Estimates, from a fitted model

Table. ML-estimated volume per atom [Å³].
UV<sub>7</sub>HNO<sub>5</sub>F<sub>2</sub> is 10.7
Cs2UGe4O12 is 17.4
UTi2H4 is 10.1
RbU<sub>2</sub>S<sub>6</sub> is 25
NaThW2ClO8 is 15.1
UCu<sub>7</sub>Fe<sub>4</sub>O<sub>16</sub> is 11.0
Rb4UC3O11 is 16.6
U<sub>11</sub>Pb<sub>3</sub>N<sub>8</sub> is 17.8
USn2Te3O11 is 15.0
PuAl<sub>0.06</sub>Ga<sub>1.94</sub> [P6/mmm, hexagonal] is 21
Ag6U2W4O21 [P-1] is 14.1
Li<sub>6</sub>U<sub>2</sub>Mo<sub>4</sub>O<sub>21</sub> is 14.2
KPaH6 is 12.0
Nd<sub>3</sub>O<sub>14</sub>Pa<sub>3</sub>Zn<sub>2</sub> is 13.9
FPo is 22
Pu<sub>2</sub>Si<sub>5</sub>Os<sub>3</sub> is 16.4
CePu<sub>2</sub>ScSe<sub>7</sub> is 24
Na2ZnU2O14H12 is 10.6
Na<sub>2</sub>SmUTe<sub>4</sub> is 32
NpH<sub>8</sub>C<sub>4</sub>Se<sub>2</sub>O<sub>3</sub> is 12.6
Na<sub>2</sub>U<sub>2</sub>CO<sub>8</sub>F<sub>2</sub> is 14.8
KNp<sub>2</sub>F<sub>9</sub> is 14.9
Np<sub>2</sub>Tl<sub>2</sub>B<sub>11</sub>O<sub>25</sub> [P1, triclinic] is 12.3